Pt3W/a-HfSiO4 by ML-DFT (r2SCAN) (remark: a learned potential made the glass; this method failed a lab check) => eWF 5.04 eV
AuCa/a-Al2O3, interfacial oxygen 7 nm⁻² by ML-DFT (r2SCAN) (remark: a learned potential made the glass; this method failed a lab check) => eWF 3.95 eV
crystalline Sr3ZrMg4/a-HfO2 by ML-DFT (r2SCAN) (remark: a learned potential made the glass; this method failed a lab check) => eWF 3.25 eV
crystalline MoPd/a-Al2O3, interfacial oxygen 4.5 nm⁻² by ML-DFT (r2SCAN) (remark: a learned potential made the glass; this method failed a lab check) => eWF 5.22 eV
largely disordered HfRh/a-HfSiO4, interfacial oxygen 4.5 nm⁻² by ML-DFT (r2SCAN) (remark: a learned potential made the glass; this method failed a lab check) => eWF 4.18 eV
crystalline TaTl/a-ZrO2, interfacial oxygen 7 nm⁻² by ML-DFT (r2SCAN) (remark: a learned potential made the glass; this method failed a lab check) => eWF 4.19 eV
ZrAl/a-HfSiO4 by ML-DFT (r2SCAN) (remark: a learned potential made the glass; this method failed a lab check) => eWF 3.92 eV
crystalline Ru3Zr/a-HfSiO4 by ML-DFT (r2SCAN) (remark: a learned potential made the glass; this method failed a lab check) => eWF 4.36 eV
largely disordered AuTi/a-HfSiO4 by ML-DFT (r2SCAN) (remark: a learned potential made the glass; this method failed a lab check) => eWF 4.14 eV
Tc3Ta/a-ZrO2, interfacial oxygen 7 nm⁻² by ML-DFT (r2SCAN) (remark: a learned potential made the glass; this method failed a lab check) => eWF 4.56 eV
crystalline W3Nb/a-ZrO2 by ML-DFT (r2SCAN) (remark: a learned potential made the glass; this method failed a lab check) => eWF 3.90 eV
crystalline Hf3MoN4 on amorphous ZrO2 with 7 O/nm² between them by ML-DFT (r2SCAN) (remark: a learned potential made the glass; this method failed a lab check) => eWF 4.45 eV
crystalline Zr3Ti on amorphous Al2O3 with 7 O/nm² between them by ML-DFT (r2SCAN) (remark: a learned potential made the glass; this method failed a lab check) => eWF 3.44 eV
Ca3Ru/a-HfO2, interfacial oxygen 2 nm⁻² by ML-DFT (r2SCAN) (remark: a learned potential made the glass; this method failed a lab check) => eWF 3.30 eV
Ni3Ti on amorphous ZrO2 by ML-DFT (r2SCAN) (remark: a learned potential made the glass; this method failed a lab check) => eWF 4.15 eV
Fe3Cu on amorphous ZrO2 with 4.5 O/nm² between them by ML-DFT (r2SCAN) (remark: a learned potential made the glass; this method failed a lab check) => eWF 4.64 eV
Al3Zr on amorphous Al2O3 by ML-DFT (r2SCAN) (remark: a learned potential made the glass; this method failed a lab check) => eWF 3.70 eV
Be3Ir/a-HfSiO4 by ML-DFT (r2SCAN) (remark: a learned potential made the glass; this method failed a lab check) => eWF 4.00 eV
Hf3Mo/a-ZrO2 by ML-DFT (r2SCAN) (remark: a learned potential made the glass; this method failed a lab check) => eWF 3.70 eV
crystalline NiW/a-Al2O3, interfacial oxygen 2 nm⁻² by ML-DFT (r2SCAN) (remark: a learned potential made the glass; this method failed a lab check) => eWF 4.48 eV
crystalline TaLaC2/a-ZrO2, interfacial oxygen 2 nm⁻² by ML-DFT (r2SCAN) (remark: a learned potential made the glass; this method failed a lab check) => eWF 3.51 eV
largely disordered PtZr/a-HfO2 by ML-DFT (r2SCAN) (remark: a learned potential made the glass; this method failed a lab check) => eWF 3.67 eV
VSi/a-SiO2 by ML-DFT (r2SCAN) (remark: a learned potential made the glass; this method failed a lab check) => eWF 4.35 eV
Ga3Nb/a-Al2O3, interfacial oxygen 2 nm⁻² by ML-DFT (r2SCAN) (remark: a learned potential made the glass; this method failed a lab check) => eWF 4.44 eV
Fe3Ca/a-HfSiO4 by ML-DFT (r2SCAN) (remark: a learned potential made the glass; this method failed a lab check) => eWF 3.69 eV
Ir3Sb/a-Al2O3 by ML-DFT (r2SCAN) (remark: a learned potential made the glass; this method failed a lab check) => eWF 4.84 eV
crystalline Hf3SiC4/a-Al2O3 by ML-DFT (r2SCAN) (remark: a learned potential made the glass; this method failed a lab check) => eWF 4.37 eV
crystalline Cr3W/a-HfO2, interfacial oxygen 4.5 nm⁻² by ML-DFT (r2SCAN) (remark: a learned potential made the glass; this method failed a lab check) => eWF 4.20 eV
crystalline AlAu on amorphous Al2O3 by ML-DFT (r2SCAN) (remark: a learned potential made the glass; this method failed a lab check) => eWF 4.11 eV
TaRu/a-Al2O3 by ML-DFT (r2SCAN) (remark: a learned potential made the glass; this method failed a lab check) => eWF 4.09 eV
crystalline HfAlN2 on amorphous ZrO2 by ML-DFT (r2SCAN) (remark: a learned potential made the glass; this method failed a lab check) => eWF 3.60 eV
TiRe/a-ZrO2 by ML-DFT (r2SCAN) (remark: a learned potential made the glass; this method failed a lab check) => eWF 3.85 eV